Estimated by a model fitted to DFT

| Formula | Method | Remark | Result |
|---|---|---|---|
| Fm-3m Cu(110) on R-3m LaCuO2(01-12) | estimated r²SCAN+rVV10 | this method failed a lab check: work of separation | work of separation (WoS) 1.3 J/m^2 |
| perovskite NdGaO3(001)/cubic CdF2(110) stack | estimated r²SCAN+rVV10 | - | work of separation (WoS) 1.7 J/m^2 |
| rhombohedral As(0001)/rhombohedral YI3(0001) stack | estimated r²SCAN+rVV10 | this method failed a lab check: work of separation | work of separation (WoS) 0.2 J/m^2 |
| cubic AgCl(110)/1:2 ordered perovskite Ba3MgNb2O9(0001) stack | estimated r²SCAN+rVV10 | - | work of separation (WoS) 1 J/m^2 |
| I4/mmm TiGa3(112) on P-43m Cu3VS4(110) | estimated r²SCAN+rVV10 | this method failed a lab check: work of separation | work of separation (WoS) 1.3 J/m^2 |
| face-centered cubic Ag(111)/antifluorite Na2O(111) stack | estimated r²SCAN+rVV10 | this method failed a lab check: work of separation | work of separation (WoS) 0.5 J/m^2 |
| Fm-3m ZrB12(100) on Fd-3m LaNi2(100) | estimated r²SCAN+rVV10 | - | work of separation (WoS) 4 J/m^2 |
| orthorhombic LiC(101)/trigonal SrZn2P2(10-11) stack | estimated r²SCAN+rVV10 | - | work of separation (WoS) 0.9 J/m^2 |
| tetragonal MnPd(110)/cementite-type Cr3C(011) stack | estimated r²SCAN+rVV10 | - | work of separation (WoS) 4.1 J/m^2 |
| tetragonal MgF2(110)/orthorhombic Ca3SiO(100) stack | estimated r²SCAN+rVV10 | - | work of separation (WoS) 0.9 J/m^2 |
| P6422 TaSi2(0001) on Pm-3m ErMg(110) | estimated r²SCAN+rVV10 | - | work of separation (WoS) 3 J/m^2 |
| rhombohedral CaCN2(01-12)/monoclinic HfSe3(001) stack | estimated r²SCAN+rVV10 | - | work of separation (WoS) 0.4 J/m^2 |
| Fm-3m Ni(111) on Fm-3m Al(100) | estimated r²SCAN+rVV10 | - | work of separation (WoS) 4.1 J/m^2 |
| interface between La(001) and Hf-terminated SrHfO3(010) | estimated r²SCAN+rVV10 | this method failed a lab check: a work of adhesion's change between two substrates | interfacial cleavage energy 1.6 J/m^2 |
| cubic TiN(100)/tetragonal Y2Ge2O7(001) stack | estimated r²SCAN+rVV10 | this method failed a lab check: work of separation | work of separation (WoS) 1.3 J/m^2 |
| hexagonal close-packed Lu(0001)/cubic LaSe(100) stack | estimated r²SCAN+rVV10 | - | work of separation (WoS) 1.5 J/m^2 |
| P63/mmc AuSn(10-10) on P4/mbm V3B2(201) | estimated r²SCAN+rVV10 | - | work of separation (WoS) 2.6 J/m^2 |
| orthorhombic perovskite SrNbO3(100)/face-centered cubic Pt(100) stack | estimated r²SCAN+rVV10 | - | work of separation (WoS) 3.8 J/m^2 |
| orthorhombic YGe3(010)/tetragonal AgLaOS(102) stack | estimated r²SCAN+rVV10 | this method failed a lab check: work of separation | work of separation (WoS) 1.7 J/m^2 |
| tetragonal SmSF(001)/monoclinic AlNbO4(20-1) stack | estimated r²SCAN+rVV10 | - | work of separation (WoS) 0.5 J/m^2 |
| cubic Pd3Sn(100)/hexagonal TiB2(10-11) stack | estimated r²SCAN+rVV10 | - | work of separation (WoS) 3.6 J/m^2 |
| CaCu5-type ThIr5(10-10)/orthorhombic PdSi(111) stack | estimated r²SCAN+rVV10 | - | work of separation (WoS) 4.4 J/m^2 |
| interface between Au(111) and ZnWO4(010) | estimated r²SCAN+rVV10 | this method failed a lab check: a work of adhesion's change between two substrates | interfacial cleavage energy 0.5 J/m^2 |
| I4/mmm TiAl3(001) on Pm-3m TbZn(100) | estimated r²SCAN+rVV10 | - | work of separation (WoS) 2.9 J/m^2 |